According to ML-r2SCAN+rVV10, (SF₆)(F₂) (C2/m, no. 12) has a mean electron effective mass of 5.3 electron masses.

According to ML-r2SCAN, amorphous silicon yttrium oxynitride (Y/(Si+Y) = 0.2, N/(N+O) = 0.39) (remark: a learned potential made the glass) has a static dielectric constant of 8.7.

At the ML-PBEsol level, Li3Al10Cu2Ir4 (I-4) shows a resistivity at 300 K of 28.3 μΩ cm.

According to ML-r2SCAN+rVV10, In₃₂P₃₁N (P-43m, no. 215) has a hole mass of 0.65 m_e.

According to ML-r2SCAN, KBaBiB₆O₁₂ (R3, no. 146) has a hole mass of 3.7 m_e.

According to ML-r2SCAN+rVV10 with HSE06 band edges, a Mo-site vacancy in ordered MoSe₀.₅S₁.₅ (P3m1, no. 156) (at the chemical potential limit most favorable to the defect) (remark: further charges may be stable) has a formation energy with Fermi level in mid gap of 4.19 eV.

According to ML-r2SCAN, AlZn₁₁ (P6₃/mmc, no. 194) has a predicted band gap of 0.00 eV.

According to ML-r2SCAN, Sc₂Rh₂Ga (P4/mbm, no. 127) has a formation energy of -0.89 eV per atom.

At the ML-r2SCAN+rVV10 level, bilayer TaCo2Te2 (remark: this method failed a lab check) shows a work of separation of 0.378 J/m².

According to ML-r2SCAN, Pr6Mg3NiRh12 (Cm) has a formation energy of -0.57 eV per atom.

At the ML-r2SCAN level, BiSiTaO₆ (Pna2₁, no. 33) (temperature: 300) shows a mean lattice thermal conductivity with one isotope of each element at 300 K by the Boltzmann equation in r2SCAN of 2.63 W/(m K).

According to ML-r2SCAN+rVV10, ordered Y₂BiTe₀.₅Se₀.₅ (P2/m, no. 10) has a plasma frequency of 3.76 eV.

According to ML-r2SCAN, LaFeN₂ (P3₁21, no. 152) (remark: without LO-TO splitting) has a highest zone-center phonon frequency of 712 cm⁻¹.

According to ML-r2SCAN, K4Lu4Be4Se3S9 (Cmm2) (temperature: 300) has a mean lattice thermal conductivity with one isotope of each element at 300 K by the Boltzmann equation in r2SCAN of 1.71 W/(m K).

According to ML-r2SCAN, the (102) Sc₃Rh₄Si₃ surface (Pnma, no. 62) has a surface energy of 1.92 J/m².

At the ML-r2SCAN level, ScTaO₄ (I4₁md, no. 109) shows a static dielectric constant of 46.9.